# A fitted model's guesses (not simulated directly)

Calculations on the NbN0.45S1.82/4H-SiC interface with ML-r2SCAN with hybrid band edges (remark: a learned potential made the glass; this method failed a lab check) yield a conduction-band edge of the insulator above that of the semiconductor of 0.1 eV.
With ML-r2SCAN with hybrid band edges, we obtain for the Nb0.8Sc0.2O2.3/GaAs interface (remark: a learned potential made the glass; this method failed a lab check) a conduction-band edge of the insulator above that of the semiconductor of 0.8 eV.
Calculations on the GaScO3/Si interface with ML-r2SCAN with hybrid band edges (remark: a learned potential made the glass; this method failed a lab check) yield a conduction-band edge of the insulator above that of the semiconductor of 0.7 eV.
With ML-r2SCAN with hybrid band edges, we obtain for the Si0.2Zr0.8O2/monolayer MoTe2 interface (remark: a learned potential made the glass; this method failed a lab check) a conduction-band edge of the insulator above that of the semiconductor of 1.4 eV.
Calculations on amorphous Si0.7Zr0.3S1.45N0.36 on InP with ML-r2SCAN with hybrid band edges (remark: a learned potential made the glass; this method failed a lab check) yield a conduction-band edge of the insulator above that of the semiconductor of 2.0 eV.
Calculations on the Ti0.8Mg0.2Te1.8/4H-SiC interface with ML-r2SCAN with hybrid band edges (remark: a learned potential made the glass; this method failed a lab check) yield a conduction-band edge of the insulator above that of the semiconductor of 0.3 eV.
With ML-r2SCAN with hybrid band edges, we obtain for amorphous Ta0.7La0.3O1.34N0.57 on GaN (remark: a learned potential made the glass; this method failed a lab check) a conduction-band edge of the insulator above that of the semiconductor of 0.9 eV.
With ML-r2SCAN with hybrid band edges, we obtain for the La0.7Ta0.3O1.8/GaSb interface (remark: a learned potential made the glass; this method failed a lab check) a conduction-band edge of the insulator above that of the semiconductor of 2.3 eV.
With ML-r2SCAN with hybrid band edges, we obtain for amorphous Si0.6Se0.4O2 on GaN (remark: a learned potential made the glass; this method failed a lab check) a conduction-band edge of the insulator above that of the semiconductor of 2.7 eV.
Calculations on the Dy0.8La0.2O1.09N0.27/InAs interface with ML-r2SCAN with hybrid band edges (remark: a learned potential made the glass; this method failed a lab check; 4f levels left out) yield a conduction-band edge of the insulator above that of the semiconductor of 2.6 eV.
With ML-r2SCAN with hybrid band edges, we obtain for amorphous Lu0.6Al0.4O1.5 on 4H-SiC (remark: a learned potential made the glass; this method failed a lab check) a conduction-band edge of the insulator above that of the semiconductor of 0.6 eV.
Calculations on the La0.7Si0.3O1.65/monolayer WS2 interface with ML-r2SCAN with hybrid band edges (remark: a learned potential made the glass; this method failed a lab check) yield a conduction-band edge of the insulator above that of the semiconductor of 3.3 eV.
With ML-r2SCAN with hybrid band edges, we obtain for the Ti0.3Ge0.7O2/GaN interface (remark: a learned potential made the glass; this method failed a lab check) a conduction-band edge of the insulator above that of the semiconductor of 1.3 eV.
With ML-r2SCAN with hybrid band edges, we obtain for the La0.7B0.3O1.5/4H-SiC interface (remark: a learned potential made the glass; this method failed a lab check) a conduction-band edge of the insulator above that of the semiconductor of 0.8 eV.
With ML-r2SCAN with hybrid band edges, we obtain for the Nb0.8Mg0.2O1.6N0.4/monolayer MoTe2 interface (remark: a learned potential made the glass; this method failed a lab check) a conduction-band edge of the insulator above that of the semiconductor of -0.1 eV.
Calculations on the Ta0.6Si0.4O1.67P0.42/monolayer MoSe2 interface with ML-r2SCAN with hybrid band edges (remark: a learned potential made the glass; this method failed a lab check) yield a conduction-band edge of the insulator above that of the semiconductor of 1.0 eV.
With ML-r2SCAN with hybrid band edges, we obtain for the In0.6Y0.4O0.91N0.39/4H-SiC interface (remark: a learned potential made the glass; this method failed a lab check) a conduction-band edge of the insulator above that of the semiconductor of -1.8 eV.
Calculations on the Sc0.8Nb0.2O1.7/4H-SiC interface with ML-r2SCAN with hybrid band edges (remark: a learned potential made the glass; this method failed a lab check) yield a conduction-band edge of the insulator above that of the semiconductor of 0.1 eV.
Calculations on the Nb0.7Y0.3O2.2/4H-SiC interface with ML-r2SCAN with hybrid band edges (remark: a learned potential made the glass; this method failed a lab check) yield a conduction-band edge of the insulator above that of the semiconductor of -0.3 eV.
Calculations on the Si0.9Ga0.1O1.42N0.35/4H-SiC interface with ML-r2SCAN with hybrid band edges (remark: a learned potential made the glass; this method failed a lab check) yield a conduction-band edge of the insulator above that of the semiconductor of 2.2 eV.
With ML-r2SCAN with hybrid band edges, we obtain for the Ge0.7Ti0.3O1.45N0.36/GaN interface (remark: a learned potential made the glass; this method failed a lab check) a conduction-band edge of the insulator above that of the semiconductor of 1.1 eV.
With ML-r2SCAN with hybrid band edges, we obtain for amorphous Si0.6Ti0.4O2 on monolayer WSe2 (remark: a learned potential made the glass; this method failed a lab check) a conduction-band edge of the insulator above that of the semiconductor of 0.5 eV.
Calculations on the Ga2Ba2O5/Si interface with ML-r2SCAN with hybrid band edges (remark: a learned potential made the glass; this method failed a lab check) yield a conduction-band edge of the insulator above that of the semiconductor of 0.9 eV.
With ML-r2SCAN with hybrid band edges, we obtain for amorphous Y0.6Ti0.4O1.7 on GaN (remark: a learned potential made the glass; this method failed a lab check) a conduction-band edge of the insulator above that of the semiconductor of 1.2 eV.
Calculations on amorphous Sc0.9P0.1O1.6 on monolayer MoS2 with ML-r2SCAN with hybrid band edges (remark: a learned potential made the glass; this method failed a lab check) yield a conduction-band edge of the insulator above that of the semiconductor of 2.8 eV.
Calculations on amorphous Ta0.7Tm0.3O2.2 on GaN with ML-r2SCAN with hybrid band edges (remark: a learned potential made the glass; this method failed a lab check; 4f levels left out) yield a conduction-band edge of the insulator above that of the semiconductor of 1.5 eV.
With ML-r2SCAN with hybrid band edges, we obtain for amorphous Ta0.6Ba0.4O1.9 on Si (remark: a learned potential made the glass; this method failed a lab check) a conduction-band edge of the insulator above that of the semiconductor of 1.3 eV.
With ML-r2SCAN with hybrid band edges, we obtain for the Si0.7Ba0.3O1.03N0.44/Si3Ge interface (remark: a learned potential made the glass; this method failed a lab check) a conduction-band edge of the insulator above that of the semiconductor of 2.2 eV.
With ML-r2SCAN with hybrid band edges, we obtain for the Sc0.8P0.2O0.91N0.39/4H-SiC interface (remark: a learned potential made the glass; this method failed a lab check) a conduction-band edge of the insulator above that of the semiconductor of 0.7 eV.
With ML-r2SCAN with hybrid band edges, we obtain for the Sc0.8Ba0.2O1.4/4H-SiC interface (remark: a learned potential made the glass; this method failed a lab check) a conduction-band edge of the insulator above that of the semiconductor of 0.5 eV.
With ML-r2SCAN with hybrid band edges, we obtain for amorphous Pr0.7Sn0.3O1.35 on 4H-SiC (remark: a learned potential made the glass; this method failed a lab check; 4f levels left out) a conduction-band edge of the insulator above that of the semiconductor of -0.7 eV.
With ML-r2SCAN with hybrid band edges, we obtain for the Hf2Y2O7/Ge interface (remark: a learned potential made the glass; this method failed a lab check) a conduction-band edge of the insulator above that of the semiconductor of 2.7 eV.